Estimates, from a fitted model

# ML-estimated Debye temperature [K]; ML-estimated volume per atom [Å³/atom]
Cu3Y7: 230, 26.1
KCeTe2: 166, 37.8
K2SiAu: 167, 30.6
Sn5CoDy: 246, 23.0
Au0.91Nb0.09: 153, 16.87
Al4Te3Pb: 193, 28.3
Dy0.75Ca0.25: 156, 34.9
GdGe6Au6: 188, 18.90
LuGe6Ru6: 380, 15.19
PdCa2O3 (Immm, orthorhombic): 500, 13.24
Co2Al7MgLa (Pbam, orthorhombic): 456, 17.17
RhIr5Ge: 317, 14.24
EuLaSTeO (P4/nmm, tetragonal): 215, 23.9
BaRu4In12: 239, 22.4
Os2Sm: 232, 18.29
Mn0.36Co1.64Si (Pnma, orthorhombic): 503, 11.27
BaSi3O: 381, 19.79
LaO3: 369, 13.53
Bi3Cr3Na2: 155, 24.1
Sb7Ta5: 240, 22.4
LiMnCrHO5: 446, 10.53
LaNbV: 175, 22.3
Al4Se3S: 261, 23.3
AuSn2As2: 194, 23.5